ML estimates for known or invented materials.

AlSb₀.₁₂₅As₀.₈₇₅/Al₀.₇₅Ga₀.₂₅P₀.₆₈₇₅Sb₀.₃₁₂₅ heterojunction (substrate: GaAs(001)) | ML-HSE06+SOC (remark: this method failed a lab check) | hole barrier from the first layer into the second: -0.18 eV